Surrogate-model predictions

Calculations on Cu(111) on SiC(10−10) (4H structure) with ML-predicted r2SCAN+rVV10 (remark: this method failed its lab check) yield a work of separation of 2.86 J/m². With ML-predicted r2SCAN+rVV10, we obtain for the LaCuOS(102) (P4/nmm)/Mg3Sb2(0001) (P-3m1) interface a work of separation of 0.99 J/m². Calculations on Pm-3m LuMg(100) on Pm-3n V3Sn(100) with ML-predicted r2SCAN+rVV10 yield a work of separation of 3.2 J/m². Calculations on the V5Si3(100) (I4/mcm)/NdSb(100) (Fm-3m) interface with ML-predicted r2SCAN+rVV10 yield a work of separation of 2.43 J/m². Calculations on P63/mmc Re(10-11) on I4/m Nb21S8(100) with ML-predicted r2SCAN+rVV10 yield a work of separation of 4.56 J/m². With ML-predicted r2SCAN+rVV10, we obtain for the Bi(0001) (R-3m)/SrPd5(10-10) (P6/mmm) interface a work of separation of 2.19 J/m². Calculations on I4mm BaSrTi2O6(100) [perovskite (110)] on Cmc21 Bi2SiO5(110) with ML-predicted r2SCAN+rVV10 yield a work of separation of 1.15 J/m². Calculations on the CaF2(111) (Fm-3m)/CaMg2As2(0001) (P-3m1) interface with ML-predicted r2SCAN+rVV10 yield a work of separation of 0.46 J/m². Calculations on the Zr(10-11) (P6_3/mmc)/AuI(001) (P4_2/ncm) interface with ML-predicted r2SCAN+rVV10 (remark: this method failed a lab check: work of separation) yield a work of separation of 1.84 J/m². With ML-predicted r2SCAN+rVV10, we obtain for the LaSn3(110) (Pm-3m)/TaB(010) (Cmcm) interface a work of separation of 3.25 J/m². Calculations on the Pt3Ge(101) (I4/mcm)/Ti5Si4(001) (P4_12_12) interface with ML-predicted r2SCAN+rVV10 yield a work of separation of 4.43 J/m². Calculations on the ScAl3(110) (Pm-3m)/MgSiAs2(101) (I-42d) interface with ML-predicted r2SCAN+rVV10 (remark: this method failed a lab check: work of separation) yield a work of separation of 1.86 J/m². Calculations on the AgInSe2(101) (I-42d)/CaF2(110) (Fm-3m) interface with ML-predicted r2SCAN+rVV10 yield a work of separation of 0.33 J/m². Calculations on Pnma Ca2Ge(100) on P63mc AlN(10-10) with ML-predicted r2SCAN+rVV10 yield a work of separation of 1.67 J/m². Calculations on P-3m1 CaMg2Bi2(0001) on Pnma MoO3(100) with ML-predicted r2SCAN+rVV10 yield a work of separation of 1.18 J/m². With ML-predicted r2SCAN+rVV10, we obtain for Pm-3n W(111) on R-3m KLaO2(0001) (remark: this method failed a lab check: work of separation) a work of separation of 0.53 J/m².